Rough figures, taken from calculations and perturbed at random.

Estimated E_mig for 3D diffusion for germanium diffusing interstitially in zinc-blende BAs (net charge 0) (approximate hybrid DFT (HSE06)): 2.83 eV.
At the approximate DFT (r2SCAN) level, the E_mig for 3D diffusion for vacancy-assisted diffusion of substitutional vanadium on tantalum sites in bcc Ta is about 0.56 eV.
Within approximate hybrid DFT (HSE06), the Em in the (0 0 1) plane for aluminum diffusing interstitially in hexagonal La₂O₃ (singly positive) (remark: The lowest form's or the saddle's largest moves, in the smaller cell and then in HSE06, add up to over 0.8 Å, so HSE06's value is less sure) comes to 0.92 eV.
For vacancy-assisted diffusion of substitutional fluorine on oxygen sites in bixbyite Sc₂O₃ (triply positive) (remark: The guest and the vacancy have formal charges of one sign, so they may repel, and be kept together only by the definition), the E_mig for 3D diffusion at the approximate hybrid DFT (HSE06) level of theory is 1.3 eV.
